Machine-learning estimates for real and hypothetical materials (not calculations):

* Pr2Fe7P4 in Pmn2_1: ML-DFT-r2SCAN imaginary part of the dielectric constant due to interband transitions at 3 eV 12
* Sc18V10Ni3Rh5 in C2/c: ML-DFT-r2SCAN imaginary part of the dielectric constant due to interband transitions at 0.5 eV 63
* Bi4C2AsS in P-6m2: ML-DFT-r2SCAN imaginary part of the dielectric constant due to interband transitions at 0.5 eV 20
* ZrPuO4 in R-3m: ML-r2SCAN+U shifted to the HSE06 gap estimated optical absorption onset relative to E_g 0.23 eV